Estimated by a model fitted to DFT

When In on C's site next to interstitial C in 4H-SiC (P63mc) is calculated with ML-HSE06, the association energy (In_{C}^- + C_{i}^+ → (In_{C}–C_{i})^0, positive = bound) is 1.69 eV.
When a complex of Fe replacing Hf and Nb replacing Hf (Fe_{Hf}–Nb_{Hf}) in monoclinic HfO2 (No. 14) is calculated with ML-predicted HSE06, the association energy (Fermi energy at mid-gap, positive = bound) is 0.3 eV.